At the ML-r²SCAN level, In₄MoO₅ [C2/m] shows a DOS(EF) of 0.129 per eV per atom.

At the ML-r²SCAN level, Cu₆Au₂Ge [P2/m] shows a DOS(EF) of 0.287 per eV per atom.

According to ML-r²SCAN, CaAl₃Zn₈ [P3m1] has a DOS(EF) of 0.264 per eV per atom.

At the ML-r²SCAN level, Ta₂FePt [P4/mmm] shows a DOS(EF) of 0.64 per eV per atom.